Surrogate-model predictions

## cubic Pt (111)/trigonal Li2ZrF6 (10-11) interface
surrogate r2SCAN+rVV10 results
remark: this method failed a lab check: work of separation
ideal work of separation (W_sep): 0.35 J m-2